Surrogate-model predictions

formula; space group; system; functional; result
o-HfO2; Pca2_1; In(Hf)–Cu(i) pair; ML-predicted HSE; complex binding energy (positive if bound) for In(Hf)^{-} + Cu(i)^{-} ⇌ (In(Hf)–Cu(i))^{2-} 0.2 eV
ordered Hf0.5Zr0.5O2; Pc; Hf(O)–Re(Zr) pair, ordered alloy; ML-predicted HSE; complex binding energy (positive if bound) for Hf(O)^{3+} + Re(Zr)^{+} ⇌ (Hf(O)–Re(Zr))^{4+} 1.38 eV